NpO2I2 (C2/m, #12)
functional: ML-r2SCAN+rVV10 shifted to the HSE06 gap
refractive-index anisotropy at 589 nm: 0.92